Estimates, from a fitted model

# ML-estimated room-temperature thermal conductivity [W/(m K)]; ML-estimated bulk modulus [gigapascals]; ML-estimated shear modulus [GPa]; ML-estimated highest phonon frequency [cm⁻¹]
TaTl3Se4: 0.339 22.2 7.1 250
LiLaSe2: 1.71 44.3 24 260
Na0.92Rb0.08SbO2: 1.93 33.7 19 660
As3Ru: 9.7 134 90 310
Cs2Er2MnS6: 0.96 38.3 19 380
RbAl2Ag3Se5: 0.292 35.5 14 400
Ca2Cu(HSeO3)2(SeO3)2: 1.95 41.7 22 1500
La3AlFeSe7: 1.01 53 23 330
Gd2ZnTe4: 1.14 39.1 19 190
Ca4ErB3Se10: 1.03 39.8 19 790
FeCoSb: 18.2 122 59 260
CuCr1.6Sn0.4S4: 1.68 88 37 390
Fm-3m NaTmSe2: 2.92 42.9 28 190
SnSc6S5: 15.9 92 54 330
Li2FeNi: 42.9 59 27 430
MnTeO3: 1.68 58 29 720
P21/c Ca3GaP3: 2.44 55 34 360
CaNaF3: 3.66 57 32 420
AgCr0.3Mn1.7S4: 1.21 68 21 390
P-3m1 Sr(HO)2: 8.5 31.4 19 3900
Ba2BeCd4SnSb6: 0.82 40.5 21 350
Cs6Lu2Co5O12: 1.76 56 22 660
Cs3Bi2I6Br3: 0.201 12.3 6.8 170
LiCdF3: 2.58 69 30 500
CdCoSb: 13.3 91 40 220
Hg0.92Zn0.08Te: 1.02 43.9 15 160
TmGeSe3: 1.80 42.6 21 300
Tl3Te3As: 0.374 18.0 5.7 190
Ni2Sb4Ir3O18: 10.0 210 90 830
Na3Zn3Cd2F13: 1.89 59 24 550
Ti0.59Zr0.41B2: 102 241 250 850
Fe2TeO5: 3.40 95 44 840